Cu₈Ga₂S [C2/m]
functional: ML-r2SCAN
plasma frequency: 5.47 eV

K₄CeAc₃S₈ [P2₁/c]
functional: ML-r2SCAN+rVV10
electron band mass: 14.4 m_e

orthorhombic BiInO₃(010)/tetragonal CuGaS₂(110) heterointerface
functional: ML-r2SCAN+rVV10 with HSE06 band edges
hole barrier from BiInO₃ into CuGaS₂: -1.52 eV

NpAu2Sn [Fm-3m]
functional: ML-PBEsol
resistivity ρ at 300 K: 41.9 μΩ-cm